Rough figures, taken from calculations and perturbed at random.

For diffusion of the N<sub>C</sub>-Vac<sub>C</sub> complex in silicon carbide (#186, 4H, +2 charge state, unpaired electrons: 1), the approximate r²SCAN migration energy for two-dimensional diffusion in the (0 0 1) plane is 4.6 eV.
This section concerns diffusion of the N<sub>O</sub>-Vac<sub>O</sub> complex in beryllium oxide (#186, wurtzite, -1 charge state) (remark: At the highest saddle the closed shell isn't the lowest electronic state), whose migration energy for two-dimensional diffusion in the (0 0 1) plane in approximate HSE06 is 5.18 eV.
The predicted E<sub>mig</sub> along [0 0 1] for La migration by the interstitial mechanism in HfSiO4 (I41/amd, zircon-type, charge +3), using approximate HSE06, is 1.91 eV.
The approximate HSE06 data give the 3D migration barrier for diffusion of the Al<sub>C</sub>-Vac<sub>C</sub> complex in carbon (#227, diamond-cubic, -2 charge state, unpaired electrons: 1) (remark: The r2SCAN search in the smaller supercell gave a path whose top lies 0.2 eV above this path's highest saddle in that same cell) as 7.45 eV.
Applied to Sn hopping between interstitial positions in boron arsenide (#216, zinc-blende, neutral), approximate r²SCAN gives the 3D migration barrier as about 2.23 eV.
Note that the approximate r²SCAN migration energy for two-dimensional diffusion in the (0 0 1) plane for Ca hopping between interstitial positions in beryllium oxide (#186, wurtzite, +2 charge state) (remark: r2SCAN's barrier changed by +0.30 eV from the smaller supercell to the larger, so it may not be converged in the cell's size) is 1.91 eV.
The approximate r²SCAN 3D migration barrier for Zr hopping between interstitial positions in zinc selenide (#216, zinc-blende, +1 charge state, unpaired electrons: 3) (remark: The search reached its limit of time before it had tried every likely hop, so a lower path is likelier than usual; If the spin changes on the way, to 1 unpaired electrons, the barrier in r2SCAN could be as low as 0.78 eV) is about 1.8 eV.
The 3D migration barrier that approximate HSE06 assigns to Pd hopping between interstitial positions in gallium arsenide (#216, zinc-blende, neutral) is about 0.09 eV.
